Machine-learning estimates, not calculations

1. sapphire (aluminum(III) oxide), manganese-on-aluminum substitution neighboring a carbon-on-oxygen substitution (MnAl–CO): ML-predicted HSE06 (remark: shallow levels aren't counted) triple donor level (3+/2+) below E_c 6.12 eV